formula  method  remark  estimated Tauc gap [eV]
amorphous Fe30S70  ML-r2SCAN with HSE06's shift  a learned potential made the glass; this method failed a lab check  2.01
amorphous Ga–Sb–Te–Se (6 at.% Ga, 9 at.% Sb, 68 at.% Te and 17 at.% Se)  ML-r2SCAN with HSE06's shift  a learned potential made the glass; this method failed a lab check  0.61